Estimates from a network trained on simulations

PtCu2Ta [Amm2, no. 38] by ML-DFT-r2SCAN -> resistivity–mean free path product along the best axis 11.0 ×10⁻¹⁶ Ω m²
MgV4Ge2 [Cmcm, no. 63] by ML-DFT-r2SCAN -> resistivity–mean free path product along the best axis 19.4 ×10⁻¹⁶ Ω m²
Co7Si3 [P63mc, no. 186] by ML-DFT-r2SCAN -> resistivity–mean free path product along the best axis 17.0 ×10⁻¹⁶ Ω m²
CuRh5V4 [P4/mmm, no. 123] by ML-DFT-r2SCAN -> resistivity–mean free path product along the best axis 7.4 ×10⁻¹⁶ Ω m²
Ir3Ni2Ga2B4 [Fmmm, no. 69] by ML-DFT-r2SCAN -> resistivity–mean free path product along the best axis 14.8 ×10⁻¹⁶ Ω m²
V5AgCl12 [C2/m, no. 12] by ML-r²SCAN+U+rVV10 -> resistivity–mean free path product along the best axis 157 ×10⁻¹⁶ Ω m²
CeAuRhBa2 [P4/nmm, no. 129] by ML-DFT-r2SCAN -> resistivity–mean free path product along the best axis 24.5 ×10⁻¹⁶ Ω m²
Pt2Rh9Ru [P4/mmm, no. 123] by ML-DFT-r2SCAN -> resistivity–mean free path product along the best axis 4.71 ×10⁻¹⁶ Ω m²
Mg2NbVHg4 [P4/mmm] by ML-DFT-r2SCAN -> resistivity–mean free path product along the best axis 17.6 ×10⁻¹⁶ Ω m²
Y12Bi2Te4Pt2Rh [Ibam] by ML-DFT-r2SCAN -> resistivity–mean free path product along the best axis 30.9 ×10⁻¹⁶ Ω m²
RhIrCrV [Pmmm, no. 47] by ML-DFT-r2SCAN -> resistivity–mean free path product along the best axis 8.8 ×10⁻¹⁶ Ω m²
ZnPt2LaAs [I-4m2, no. 119] by ML-DFT-r2SCAN -> resistivity–mean free path product along the best axis 15.4 ×10⁻¹⁶ Ω m²
Hf4RuPt [P4/mmm] by ML-DFT-r2SCAN -> resistivity–mean free path product along the best axis 10.9 ×10⁻¹⁶ Ω m²
Zn9Ti8LaSr3O3 [P1, no. 1] by ML-DFT-r2SCAN -> resistivity–mean free path product along the best axis 28.7 ×10⁻¹⁶ Ω m²
Cu4Co7FeV12 [Cmmm, no. 65] by ML-DFT-r2SCAN -> resistivity–mean free path product along the best axis 12.8 ×10⁻¹⁶ Ω m²
Ti2NbZnB4 [P-6m2] by ML-DFT-r2SCAN -> resistivity–mean free path product along the best axis 13.8 ×10⁻¹⁶ Ω m²